formula & space group & method & electron mass (along c) [m_e] \\
\hline
HfSnS4 & P21/c & ML-r2SCAN+rVV10 & 0.77 \\